Compound	Method	Remark	Result
ML gallium telluride in contact with zirconium silicon selenide	ML-r2SCAN+rVV10	-	unrelaxed work of separation 0.28 J/m²
Au2Ga/AlGaN2(10-10) metal-semiconductor junction	ML-r2SCAN with HSE06 band edges	this method failed a lab check	electron barrier 1.83 eV